Surrogate-model predictions for known or invented materials (not simulated directly)

ML-HSE06 with spin–orbit coupling run on junction between Si₀.₂₁₈₇₅Ge₀.₇₈₁₂₅ and Si₀.₆₈₇₅Ge₀.₂₈₁₂₅Sn₀.₀₃₁₂₅, coherently strained to (001)-oriented Si₀.₅Ge₀.₅ (remark: this method failed a lab check) finished: hole barrier from the first layer into the second = 0.39 eV
ML-HSE06 with spin–orbit coupling run on Ge/Al0.0625Ga0.9375As on Al0.75Ga0.25P(001) (remark: this method failed a lab check) finished: hole barrier from the first layer into the second = 0.69 eV
ML-HSE06 with spin–orbit coupling run on In0.6875Al0.1875Ga0.125As/GaAs0.1875P0.5Sb0.3125 on InAs(001) (remark: this method failed a lab check) finished: hole barrier from the first layer into the second = -0.41 eV
ML-HSE06 with spin–orbit coupling run on junction between MgSe and GaAs₀.₃₇₅Sb₀.₆₂₅, coherently strained to (110)-oriented GaSb (remark: this method failed a lab check) finished: hole barrier from the first layer into the second = -2.25 eV
ML-HSE06 with spin–orbit coupling run on junction between In₀.₆₂₅Ga₀.₃₇₅P and Al₀.₀₆₂₅Ga₀.₉₃₇₅As, coherently strained to (001)-oriented GaAs (remark: this method failed a lab check) finished: hole barrier from the first layer into the second = -0.38 eV
ML-HSE06 with spin–orbit coupling run on junction between GaAs₀.₅₆₂₅Sb₀.₄₃₇₅ and GaP, coherently strained to (001)-oriented InP (remark: this method failed a lab check) finished: hole barrier from the first layer into the second = 0.40 eV
ML-HSE06 with spin–orbit coupling run on In0.75Ga0.25As0.9375Sb0.0625/In0.4375Al0.375Ga0.1875As0.75Sb0.25 on GaSb(001) (remark: this method failed a lab check) finished: hole barrier from the first layer into the second = 0.00 eV
ML-HSE06 with spin–orbit coupling run on junction between Hg₀.₆₂₅Mg₀.₃₇₅Te and In₀.₄₃₇₅Ga₀.₅₆₂₅Sb, coherently strained to (001)-oriented Hg₀.₆₂₅Mg₀.₃₇₅Te (remark: this method failed a lab check) finished: hole barrier from the first layer into the second = -0.61 eV